| Crystal | Functional | Remark | Result |
|---|---|---|---|
| junction between Zn₀.₆₈₇₅Mg₀.₃₁₂₅S₀.₁₈₇₅Se₀.₈₁₂₅ and Cd₀.₂₅Mg₀.₇₅S₀.₆₈₇₅Te₀.₃₁₂₅, (001) orientation, at the in-plane lattice constant of InP | ML-HSE06 + spin-orbit coupling | this method failed a lab check | conduction band offset Ec(Cd₀.₂₅Mg₀.₇₅S₀.₆₈₇₅Te₀.₃₁₂₅) − Ec(Zn₀.₆₈₇₅Mg₀.₃₁₂₅S₀.₁₈₇₅Se₀.₈₁₂₅) 0.14 eV |
| junction between InAlAs (62.5% In) and Zn₀.₀₆₂₅Cd₀.₂₅Mg₀.₆₈₇₅Se, (001) orientation, at the in-plane lattice constant of InP | ML-HSE06 + spin-orbit coupling | this method failed a lab check | conduction band offset Ec(Zn₀.₀₆₂₅Cd₀.₂₅Mg₀.₆₈₇₅Se) − Ec(In₀.₆₂₅Al₀.₃₇₅As) 0.28 eV |